According to ML-DFT-r2SCAN, La8Pt2AuZn (P2/m, No. 10) has a highest plasma frequency ω_p in any direction of 2.53 eV.
According to ML-DFT-r2SCAN, MgZrSn6Bi (C2/m, No. 12) has a highest plasma frequency ω_p in any direction of 4.82 eV.
According to ML-DFT-r2SCAN, VMo2 (P31m, No. 157) has a highest plasma frequency ω_p in any direction of 6.96 eV.
According to ML-DFT-r2SCAN, NiSiAsP2 (Cm) has a highest plasma frequency ω_p in any direction of 4.65 eV.
According to ML-DFT-r2SCAN, Si2Ni2GeW3 (P-42m) has a highest plasma frequency ω_p in any direction of 2.92 eV.
At the ML-DFT-r2SCAN level, Sr2ScPd4Ga3 (P-4m2, No. 115) shows a highest plasma frequency ω_p in any direction of 4.10 eV.
At the ML-DFT-r2SCAN level, Ca6Ni2Pd (Immm) shows a highest plasma frequency ω_p in any direction of 2.54 eV.
At the ML-DFT-r2SCAN level, YPdCu2Ga4 (R-3m) shows a highest plasma frequency ω_p in any direction of 6.37 eV.
According to ML-DFT-r2SCAN, Ti10Sb2As3S3O2 (P21/m, No. 11) has a highest plasma frequency ω_p in any direction of 2.70 eV.
According to ML-DFT-r2SCAN, Mg2Sc3 (I4/mmm) has a highest plasma frequency ω_p in any direction of 3.05 eV.
According to ML-DFT-r2SCAN, Ba6GaCu2 (P-31m, No. 162) has a highest plasma frequency ω_p in any direction of 1.98 eV.
According to ML-DFT-r2SCAN, Al6Tc2Ag9Ir2Pd9 (Immm) has a highest plasma frequency ω_p in any direction of 4.57 eV.
According to ML-DFT-r2SCAN, Ba4Y3Al3Ag7 (P4/nmm) has a highest plasma frequency ω_p in any direction of 2.85 eV.
At the ML-DFT-r2SCAN level, TiBeSnRh3Au (P3m1, No. 156) shows a highest plasma frequency ω_p in any direction of 3.94 eV.
According to ML-DFT-r2SCAN, Pt11La5 (P2/m, No. 10) has a highest plasma frequency ω_p in any direction of 2.76 eV.
According to ML-r2SCAN+rVV10, Nb2S (P4/nmm, No. 129) has a highest plasma frequency ω_p in any direction of 3.53 eV.